TaB/ZnTe (001) / ML-r²SCAN / interfacial energy per unit area (γ_int) 2.13 J/m^2
ScSe/Ge (100) / ML-r²SCAN / interfacial energy per unit area (γ_int) 0.36 J/m^2
Pd3P on InAlAs2(001) / ML-r²SCAN / interfacial energy per unit area (γ_int) 0.53 J/m^2
Cr3Si/H-terminated diamond (111) / ML-r²SCAN / interfacial energy per unit area (γ_int) 1.81 J/m^2